| compound | functional | remark | formation energy [eV/atom] |
|---|---|---|---|
| amorphous 69.4TiO2-17.6Sc2O3-12.9SiO2 (mol%) | ML-r²SCAN+rVV10 | a learned potential made the glass | -3.41 |